Ta₇V₇Sb₂O₄₀ [C2/c, #15] was studied in ML-r²SCAN and r²SCAN+rVV10, where its electronic permittivity equals 4.30.